ML estimates for possibly hypothetical materials:

Formula	Space group	Functional	Remark	Result
CaPb2Sc2	Fmmm	ML-r2SCAN meta-GGA	-	smallest principal plasma frequency 1.12 eV
Ge8STe7	C2/m	ML-r2SCAN+rVV10	-	single-crystal elastic constant C44 38.7 GPa
Y3Al3Rh2Pt	P-62m	ML-r2SCAN meta-GGA	-	real part ε_1 of the complex permittivity for 633 nm light -0.6
Hf5N20Sc2U3Zr10	Im-3	ML-r2SCAN meta-GGA	-	maximum integrated spin magnetization within an atomic sphere 1.57 Bohr magnetons
glassy (Ga2O3)0.29(SnO2)0.452(SiO2)0.129(ZnO)0.129	-	ML-r2SCAN+rVV10	a learned potential made the glass	mean coordination of the cations 4.99
Ba3Sb4Y2	Pnma	ML-r2SCAN meta-GGA	-	cohesive energy of the solid 4.02 eV/atom
AlF6RbTl2	R-3m	ML-r2SCAN+SOC	-	k-linear conduction-band spin-splitting coefficient 0.0000 eV Å
Mg2Re2Y	P4/mbm	ML-r2SCAN meta-GGA	probably metallic, and in good metals electrons carry most of the heat	minimum phonon thermal conductivity 0.741 W m⁻¹ K⁻¹
B4Be8Ga18Sr3Y3	C2/m	ML-r2SCAN meta-GGA	-	theoretical density 5.51 g cm⁻³
BaHf4Sn6	I-42m	ML-r2SCAN meta-GGA	-	theoretical density 9.2 g cm⁻³
NbZnAl	P63/mmc	ML-r2SCAN meta-GGA	-	product of resistivity and mean free path 29.2 ×10⁻¹⁶ Ω m²
In4Sn9Sr6Th3	C2/m	ML-r2SCAN meta-GGA	-	single-crystal elastic constant C44 27.6 GPa
Ba3Pd4Zn2	C2/m	ML-r2SCAN meta-GGA	-	imaginary part of the dielectric constant due to interband transitions at 0.75 eV 31.6
Ca2S4Si	P-1	ML-DD-r2SCANH with spin-orbit coupling	-	bandgap difference (lowest direct − fundamental, DD-r2SCANH) 0.053 eV
CoFeIrPt2	I-4m2	ML-r2SCAN meta-GGA	-	E_coh (SOC) 5.36 eV/atom
GaNbPd2	P4/mmm	ML-r2SCAN meta-GGA	-	L* (CIELAB colour) 76.7
C2H8I2N4S2	C2/c	ML-r2SCAN+rVV10	-	single-crystal elastic constant C12 10 GPa
Co3S4V	P-43m	ML-r2SCAN meta-GGA	-	percentage of solar radiation absorbed by an opaque slab 63.2 %
Cl6In2K3Rb	C2/m	ML-r2SCAN+rVV10	-	predicted smallest direct gap including spin–orbit coupling (SOC) 3.65 eV
PSbSe3	Ima2	ML-HSE06 hybrid DFT	-	double refraction 0.773
NiS4SnTl2	I-42m	ML-r2SCAN+rVV10 shifted to the HSE06 gap	-	refractive index perpendicular to the c axis at 589 nm 3.20
Cs2FORb	Cmcm	ML-r2SCAN+rVV10 shifted to the HSE06 gap	-	photon energy hν at the 10 per micron onset of direct absorption 3.90 eV
Zr2TaZn6Au19	Pnnn	ML-r2SCAN meta-GGA	-	imaginary part of the dielectric constant due to interband transitions at 5 eV 6.78
N12P6SZn4	I-43m	ML-r2SCAN meta-GGA	-	effective longitudinal optical phonon frequency 85.7 meV